Y36Te5NiO72 [P-1] by ML-HSE06 hybrid DFT -> estimated E_gap 2.56 eV
BaIr2O5 [P4/mmm] by ML-HSE06 hybrid DFT -> estimated E_gap 0.00 eV
CuBeTe₂ [I-42d, tetragonal] by ML-HSE06+D3 -> estimated E_gap 0.00 eV
Y2Ru2O7 [I4122] by ML-HSE06 hybrid DFT -> estimated E_gap 1.37 eV